Machine-learning estimates, not calculations

formula & method & remark & work of separation [J/m2] \\
\hline
hexagonal Zr3Al3C5(0001) deposited on monoclinic ZnWO4(110) & ML-estimated r2SCAN+rVV10 & this method failed a lab check: work of separation & 2.7 \\